Estimated by a model fitted to DFT

[ML-r²SCAN+rVV10] CaAg(111) deposited on TaN(10-10) (P-6m2): interfacial work of separation = 1.8 J/m²
[ML-r²SCAN+rVV10] ThRh3(100) deposited on Th(111): interfacial work of separation = 5 J/m²
[ML-r²SCAN+rVV10] Zr5Al3C(10-11) deposited on CuS(0001): interfacial work of separation = 3.1 J/m²
[ML-r²SCAN+rVV10] LuIr2(100) deposited on RbGeI3(100) (remark: this method failed a lab check: work of separation): interfacial work of separation = 1.8 J/m²
[ML-r²SCAN+rVV10] NbGa3(001) deposited on V2C(110): interfacial work of separation = 4 J/m²
[ML-r²SCAN+rVV10] Ge(100) deposited on NaScO2(10-14): interfacial work of separation = 0.6 J/m²
[ML-r²SCAN+rVV10] I4/m Nb5Se4(110) on Fm-3m Ca(111): interfacial work of separation = 1.4 J/m²
[ML-r²SCAN+rVV10] LaNbO4(22-1) deposited on Ca4As2O(001): interfacial work of separation = 0.9 J/m²
[ML-r²SCAN+rVV10] NiSi2(111) deposited on ε-GaSe(0001) (remark: this method failed a lab check: work of separation): interfacial work of separation = 0.3 J/m²
[ML-r²SCAN+rVV10] PdCoO2(01-12) deposited on Cu2SnTe3(010): interfacial work of separation = 1.1 J/m²
[ML-r²SCAN+rVV10] VNi3(112) deposited on Be(10-10): interfacial work of separation = 4.9 J/m²
[ML-r²SCAN+rVV10] hexagonal Co(0001) deposited on hexagonal ZnS(0001)A (remark: this method failed a lab check: work of separation): interfacial work of separation = 1.5 J/m²
[ML-r²SCAN+rVV10] PtSn2(110) deposited on NbB(001): interfacial work of separation = 2.6 J/m²
[ML-r²SCAN+rVV10] Pm-3m TmMg(100) on Pnma BeAl2O4(100) (remark: this method failed a lab check: work of separation): interfacial work of separation = 2.3 J/m²
[ML-r²SCAN+rVV10] Pd3Te2(110) deposited on cubic ZnS(111)A (remark: this method failed a lab check: work of separation): interfacial work of separation = 1.1 J/m²
[ML-r²SCAN+rVV10] Sc(0001) on WSi-ended W5Si3(110) (W5Si3 structure) (remark: this method has passed no lab check, and failed one on pairs that react): interfacial work of separation = 4 J/m²
[ML-r²SCAN+rVV10] Gd2BiO2(001) deposited on Pd7Se2(001): interfacial work of separation = 3.3 J/m²
[ML-r²SCAN+rVV10] P-31c Ti6O(0001) on P63mc CdSe(0001)B (remark: this method failed a lab check: work of separation): interfacial work of separation = 2.9 J/m²
[ML-r²SCAN+rVV10] Cu3Au(111)/TaN-terminated Ta2N(−12−11) (ε-Fe2N type) stack (remark: this method has passed no lab check, and failed one on pairs that react): interfacial work of separation = 3.2 J/m²
[ML-r²SCAN+rVV10] Ir(100) deposited on ZrSi2(001): interfacial work of separation = 5.1 J/m²
[ML-r²SCAN+rVV10] I-42d MgSiAs2(001) on F-43m ZnSe(100): interfacial work of separation = 2.2 J/m²
[ML-r²SCAN+rVV10] Ba2MgWO6(100) deposited on PrScO3(101): interfacial work of separation = 2.4 J/m²
[ML-r²SCAN+rVV10] hexagonal Co(10-11) deposited on Ni2Ge(101): interfacial work of separation = 4.1 J/m²
[ML-r²SCAN+rVV10] Co2MnGe(100) deposited on YIr2(100): interfacial work of separation = 4 J/m²
[ML-r²SCAN+rVV10] VTc(111) deposited on RuAl(100): interfacial work of separation = 6 J/m²
[ML-r²SCAN+rVV10] RuSb2(010) deposited on Bi2O2Se(112): interfacial work of separation = 0.6 J/m²
[ML-r²SCAN+rVV10] Zr(0001) deposited on Y5Ge3(10-10): interfacial work of separation = 2.9 J/m²
[ML-r²SCAN+rVV10] ScGe(111) deposited on ZrB2(0001): interfacial work of separation = 3.3 J/m²
[ML-r²SCAN+rVV10] Ti4O5(100) deposited on body-centered cubic W(100): interfacial work of separation = 3.9 J/m²
[ML-r²SCAN+rVV10] Ti3SiC2(0001) deposited on TlF(100) (remark: this method failed a lab check: work of separation): interfacial work of separation = 1.3 J/m²
[ML-r²SCAN+rVV10] Mo(110) deposited on cubic TaN(100): interfacial work of separation = 4 J/m²
[ML-r²SCAN+rVV10] SrPd2(111) deposited on Al(100): interfacial work of separation = 2.3 J/m²